orthorhombic ordered Cs0.5K0.5P(001) (No. 19) (from the bulk band edges) was studied in ML-r2SCAN+rVV10, where its IP equals 1.72 eV.
triclinic Ag3Bi2SbRh2O10(1-20) (No. 2) (from the bulk band edges) was studied in ML-r²SCAN, where its IP equals 4.99 eV.
The (001) surface of monoclinic MgGeO3 (magnesium metagermanate) (No. 15) (from the bulk band edges) was studied in ML-HSE06, where its IP equals 8.05 eV.
monoclinic Cd3Sn2TeP4(100) (No. 4) (from the bulk band edges) was studied in ML-HSE06, where its IP equals 5.53 eV.
The (001) surface of monoclinic Ni2(SeO3)(SeO4) (No. 8) (from the bulk band edges) was studied in ML-r2SCAN+U, where its IP equals 7.16 eV.
Within ML-HSE06, rhombohedral YInF6(10-14) (No. 148) (from the bulk band edges) is found to have an IP of 11.67 eV.
Within ML-HSE06, monoclinic BiSiS3(10-2) (No. 11) (from the bulk band edges) is found to have an IP of 5.82 eV.
Within ML-HSE06, rhombohedral Bi6GeS10(0001) (No. 166) (from the bulk band edges) is found to have an IP of 6.39 eV.
tetragonal Mg3SrS4(102) (No. 121) (from the bulk band edges) was studied in ML-r²SCAN, where its IP equals 5.87 eV.
Within ML-r2SCAN+rVV10, the (10-12) surface of CsMgBr3 (P6422) (from the bulk band edges) is found to have an IP of 7.04 eV.
monoclinic Ra3Ga10GeO20(100) (No. 12) (from the bulk band edges) was studied in ML-HSE06, where its IP equals 6.43 eV.
Within ML-r²SCAN, monoclinic C4H8GeO8(11-1) (No. 14) (from the bulk band edges) is found to have an IP of 7.41 eV.
hexagonal Sr4Mg3F14(10-10) (No. 189) (from the bulk band edges) was studied in ML-HSE06, where its IP equals 9.56 eV.
Within ML-HSE06, orthorhombic Y3GaTe6(110) (No. 36) (from the bulk band edges) is found to have an IP of 5.47 eV.
orthorhombic Na6FeF8(010) (No. 71) (from the bulk band edges) was studied in ML-r2SCAN+U, where its IP equals 4.07 eV.
rhombohedral Mg3W2O9(11-20) (No. 167) (from the bulk band edges) was studied in ML-r²SCAN, where its IP equals 7.20 eV.